At the ML-r2SCAN level, the (01-12) surface of Ba3 Mn2 O9 in R-3c, #167 shows a specific surface energy of 0.5 J/m2.